Surrogate-model predictions

ML-predicted r²SCAN+rVV10 predicts that a film of La (001) on SrMoO$_{4}$ (001) (remark: this method failed a lab check: a work of adhesion's change between two substrates) has a work of separation of 1.36 J/m².
ML-predicted r²SCAN+rVV10 predicts that the Nb$_{2}$Se$_{3}$ (10-1)/Ag$_{3}$PO$_{4}$ (110) interface (remark: this method failed a lab check: work of separation) has a work of separation of 0.65 J/m².
ML-predicted r²SCAN+rVV10 gives the YF$_{3}$ (010)/ScNiSb (110) interface a work of separation of 0.66 J/m².
ML-predicted r²SCAN+rVV10 predicts that the ZrSi (111)/TaAs (103) interface has a work of separation of 1.99 J/m².
ML-predicted r²SCAN+rVV10 gives the YZn (110)/TiAl (110) interface a work of separation of 2.45 J/m².
ML-predicted r²SCAN+rVV10 gives the AgCoO$_{2}$ (0001)/AlGaN$_{2}$ (100) [wurtzite (11-20)] interface a work of separation of 1.83 J/m².
ML-predicted r²SCAN+rVV10 predicts that the NiAl (110)/TaP (001) interface has a work of separation of 4.22 J/m².
ML-predicted r²SCAN+rVV10 predicts that the Na (111)/B$_{6}$P (0001) interface (remark: this method failed a lab check: work of separation) has a work of separation of 1.5 J/m².
ML-predicted r²SCAN+rVV10 gives P63/mmc Hf(0001) on Fd-3m ZrW2(110) a work of separation of 4.75 J/m².
ML-predicted r²SCAN+rVV10 predicts that the WTe$_{2}$ (001)/Ta$_{2}$GaC (0001) interface has a work of separation of 1.66 J/m².
ML-predicted r²SCAN+rVV10 gives the CaCN$_{2}$ (01-12)/cubic ZnS (100) interface a work of separation of 0.75 J/m².
ML-predicted r²SCAN+rVV10 gives P63/mmc Be(0001) on I4/mmm ZrH2(101) a work of separation of 2.72 J/m².
ML-predicted r²SCAN+rVV10 gives the Pa (110)/Y$_{5}$Si$_{3}$ (10-10) interface a work of separation of 2.88 J/m².
ML-predicted r²SCAN+rVV10 gives Pm-3m TiRe(110) on R-3m RbNdSe2(0001) (remark: this method failed a lab check: work of separation) a work of separation of 0.49 J/m².
ML-predicted r²SCAN+rVV10 gives the Zr$_{5}$Te$_{4}$ (110)/Re (0001) interface a work of separation of 2.19 J/m².
ML-predicted r²SCAN+rVV10 gives the NbRu (110)/ScPdSb (100) interface (remark: this method failed a lab check: work of separation) a work of separation of 2.75 J/m².
ML-predicted r²SCAN+rVV10 predicts that the bixbyite-type Pr$_{2}$O$_{3}$ (110)/Cu$_{3}$VS$_{4}$ (110) interface has a work of separation of 1.31 J/m².
ML-predicted r²SCAN+rVV10 predicts that P4/nmm Ta2Se(001) on Pm-3m TlCl(100) (remark: this method failed a lab check: work of separation) has a work of separation of 0.25 J/m².
ML-predicted r²SCAN+rVV10 gives the IrGe$_{4}$ (10-11)/Li$_{2}$S (110) interface (remark: this method failed a lab check: work of separation) a work of separation of 0.53 J/m².
ML-predicted r²SCAN+rVV10 predicts that the TmTl (111)/Pd (100) interface has a work of separation of 3.86 J/m².
ML-predicted r²SCAN+rVV10 gives the TaTe$_{4}$ (100)/Mo$_{2}$N (001) interface a work of separation of 1.63 J/m².
ML-predicted r²SCAN+rVV10 predicts that the MgPd (110)/NiSi (001) interface has a work of separation of 2.73 J/m².
ML-predicted r²SCAN+rVV10 gives the BP (110)/InI (010) interface a work of separation of 0.81 J/m².
ML-predicted r²SCAN+rVV10 predicts that the HfSi (001)/SrMg$_{2}$N$_{2}$ (10-11) interface (remark: this method failed a lab check: work of separation) has a work of separation of 1.84 J/m².
ML-predicted r²SCAN+rVV10 gives the ScPt$_{3}$ (110)/Al (110) interface a work of separation of 5.59 J/m².
ML-predicted r²SCAN+rVV10 predicts that the Ru (0001)/CuAl$_{2}$ (101) interface has a work of separation of 4.18 J/m².
ML-predicted r²SCAN+rVV10 gives the VN (100)/YNiSb (100) interface (remark: this method failed a lab check: work of separation) a work of separation of 1.82 J/m².
ML-predicted r²SCAN+rVV10 predicts that the hexagonal YSi$_{2}$ (10-10)/ScNiBi (110) interface (remark: this method failed a lab check: work of separation) has a work of separation of 1.81 J/m².
ML-predicted r²SCAN+rVV10 gives P-421c Pd4S(110) on Fm-3m AcH2(111) a work of separation of 2.97 J/m².
ML-predicted r²SCAN+rVV10 gives the NiTe$_{2}$ (0001)/Na$_{2}$S (111) interface (remark: this method failed a lab check: work of separation) a work of separation of 0.31 J/m².
ML-predicted r²SCAN+rVV10 predicts that the SrPd$_{5}$ (11-21)/Cr$_{3}$C (010) interface has a work of separation of 4.46 J/m².
ML-predicted r²SCAN+rVV10 predicts that the LaGa$_{2}$ (10-11)/HoRh (110) interface has a work of separation of 2.24 J/m².